A dilute Si solute in Ta (space group P6/mmm) was studied in ML-r2SCAN, where its enthalpy of solution from the pure element equals -0.97 eV.